Surrogate-model predictions for possibly hypothetical materials (not simulated directly)

IrNi$_{11}$ in #164 / ML-r2SCAN / vibrational free energy (100 K): 34.9 meV/atom
Cu$_2$Na$_2$O$_6$Te in #12 / ML-r2SCAN / isochoric specific heat at 298 K: 0.544 J/(g K)
Ag2OF in Pmma / ML-r2SCAN / resistivity times mean free path along best axis: 17.2 ×10⁻¹⁶ Ω m²
O$_6$PbSrTe in #163 / ML-r2SCAN / ionic permittivity: 6.4